Estimates, from a fitted model

compound | ML-estimated ionization potential [eV]
Cu₁.₉₇Li₀.₀₃SnS₃ is 5.53
orthorhombic Ba₂PtS₃ [Immm, orthorhombic] is 4.47
Cs5ZnBr7 is 6.38
CsNa₂Si is 2.48
Tl₀.₉₅Rb₀.₀₅GdSe₂ is 4.82
Be1.62Sn0.38N2 is 5.18
Tl₃Sb₂I₉ is 5.97
Cu₃PS₃ is 5.32
BaCaSeF is 3.94
Mg₆Ni₈Se₁₅ is 5.58
Al₀.₉Ga₀.₁Sb is 5.22
CH6NSiBr3 is 6.70
Si₀.₈C₀.₂O₂ is 9.61
Sr₇SeS₆ is 5.18
Cu2GeH4CS3O is 5.50
S0.8O0.2 is 6.52